arsenene monolayer/lead (111) interface by ML-r²SCAN+rVV10 with HSE06 band edges (remark: this method failed a lab check) -> n-type barrier height 0.59 eV
monolayer BiOBr on Cu(100) by ML-r²SCAN+rVV10 with HSE06 band edges (remark: this method failed a lab check) -> n-type barrier height -0.51 eV